ML-r2SCAN predicts that Ag2PtF8 [C2/m] has a shear modulus of 12 GPa.
ML-r2SCAN gives Co3Ni16Ir6Rh8 [R3] a shear modulus of 110 GPa.
ML-r2SCAN+rVV10 gives Al(111) on GaPO4(01−12) (berlinite structure) (remark: this method failed a lab check) a work of separation of 1.0 J/m².
ML-r2SCAN predicts that an Ag3Mo gate on amorphous ZrO2 (remark: a learned potential made the glass) has a unrelaxed work of separation of 0.7 J/m².
ML-r2SCAN+U predicts that BaNiPdO4 [Imma] has a formation energy of -1.5 eV/atom.
ML-r2SCAN predicts that Ag2HgSiTeSe3 [P1] has a mean lattice thermal conductivity with one isotope of each element at 300 K by the Boltzmann equation in r2SCAN of 0.31 W/(m K).
ML-r2SCAN+rVV10 gives amorphous Mo87La13 oxide (remark: a learned potential made the glass) a density of 4.9 g/cm³.
ML-r2SCAN predicts that non-crystalline Ni0.75Co0.2Si0.05 (remark: a learned potential made the glass) has a formation energy of 0.0 eV/atom.